Estimates, from a fitted model

Columns: ML-estimated Debye θ [K]; ML-estimated ΔH_f [eV per atom]; ML-estimated tensile modulus [GPa]; ML-estimated volume per atom [Å³]
Hf-Gd-Zr compound HfGdZr: 210, -0.10, 90, 25.8
R-3m Zn0.75Mg0.25: 340, -0.10, 100, 16.17
ErTl2.88In0.12: 140, -0.28, 48, 25.3
La-Gd-W-Mg compound La<sub>2.8</sub>Gd<sub>1.2</sub>W<sub>0.948</sub>Mg: 170, -0.04, 56, 30.1
NaZr: 200, 0.13, 27, 30.0
Ho-Al-Zn compound HoAlZn: 330, -0.51, 130, 20.3
TaSe<sub>1.17</sub>Te<sub>0.83</sub>: 170, -0.70, 61, 23.8
WH<sub>3</sub>CO<sub>6</sub>: 270, -1.5, 35, 11.14
tetragonal TbRu₂P₂ (I4/mmm): 370, -1.1, 250, 15.49
CGePt<sub>2</sub>: 270, -0.04, 170, 13.66
Al0.96Zn0.04: 440, -0.04, 80, 16.85
Lu-Gd-Mn-Cu compound Lu<sub>0.89</sub>Gd<sub>0.11</sub>MnCu: 260, -0.19, 110, 17.96
BaTe13: 150, -0.22, 34, 35.2
CeGa6N6: 530, -0.8, 230, 12.51
Te<sub>0.06</sub>Se<sub>0.94</sub>: 150, 0.02, 27, 27.7
Nb-Zr compound Nb<sub>0.2</sub>Zr<sub>0.8</sub>: 190, -0.05, 64, 22.1
CoIrMnIn: 260, -0.22, 170, 14.61
AsPTe: 210, -0.04, 48, 25.1
triclinic Sn<sub>8</sub>S<sub>13</sub>P<sub>3</sub> (#2): 200, -0.41, 32, 24.5
CuZnRhO4: 400, -1.1, 130, 10.72
SeF<sub>4</sub>: 180, -1.7, 18, 15.68
La3Cu: 150, -0.11, 32, 31.7
Ho-Mn-Sn compound Ho<sub>3</sub>Mn<sub>4</sub>Sn<sub>4</sub>: 260, -0.48, 100, 21.5
niobium iridium carbide NbIr<sub>2</sub>C<sub>2</sub>: 340, -0.19, 280, 11.72